ML estimates for materials that may not exist (not calculations)

orthorhombic calcium cyanamide (Pnma), absolute temperature 300 K / ML-r2SCAN / isotopically pure lattice thermal conductivity 7 W/(m K)
rhombohedral ordered SnSe0.5S1.5 (R-3m), absolute temperature 300 K / ML-r2SCAN / isotopically pure lattice thermal conductivity 7 W/(m K)
triclinic Hf6Zn2CuB8O27 (P-1), temperature: 300 / ML-r2SCAN / mean lattice thermal conductivity with one isotope of each element at 300 K by the Boltzmann equation in r2SCAN 5 W/(m K)
rhombohedral Sc3In3ZrSe8 (R-3m), absolute temperature 300 K / ML-r²SCAN+rVV10 / isotopically pure lattice thermal conductivity 0.9 W/(m K)
monoclinic ordered Cs0.5Rb0.5LaSiO4 (P21), absolute temperature 300 K / ML-r2SCAN / isotopically pure lattice thermal conductivity 1.5 W/(m K)
monoclinic CVO4 (C2/m), absolute temperature 300 K / ML-r²SCAN+U / isotopically pure lattice thermal conductivity 10 W/(m K)
cubic MnV2O7 (Pa-3), absolute temperature 300 K / ML-r²SCAN+U / isotopically pure lattice thermal conductivity 2.9 W/(m K)
KLi2VS4 (I-42m), temperature: 300 / ML-r2SCAN / mean lattice thermal conductivity with one isotope of each element at 300 K by the Boltzmann equation in r2SCAN 1.4 W/(m K)
monoclinic ordered TaSe0.5S0.5N (P21), absolute temperature 300 K / ML-r2SCAN / isotopically pure lattice thermal conductivity 15 W/(m K)
monoclinic ordered K0.75Rb0.25AsP2O7 (P21/c), absolute temperature 300 K / ML-r2SCAN / isotopically pure lattice thermal conductivity 0.7 W/(m K)
orthorhombic LaRh3S6 (Cmcm) / ML-r2SCAN / mean lattice thermal conductivity with one isotope of each element at 300 K by the Boltzmann equation in r2SCAN 9 W/(m K)
monoclinic Mg4W2O9 (C2/c), absolute temperature 300 K / ML-r2SCAN / isotopically pure lattice thermal conductivity 6 W/(m K)
triclinic ordered K1.5Rb2.5TmSeS4 (P1), absolute temperature 300 K / ML-r2SCAN / isotopically pure lattice thermal conductivity 0.6 W/(m K)
trigonal Sr3Be5ZnAs6 (P31m), absolute temperature 300 K / ML-r2SCAN / isotopically pure lattice thermal conductivity 7 W/(m K)
ZnGaPS (R3m), temperature: 300 / ML-r²SCAN+rVV10 / mean lattice thermal conductivity with one isotope of each element at 300 K by the Boltzmann equation in r2SCAN 35 W/(m K)
defect chalcopyrite HgAl2Te4, absolute temperature 300 K / ML-r²SCAN+rVV10 / isotopically pure lattice thermal conductivity 1.9 W/(m K)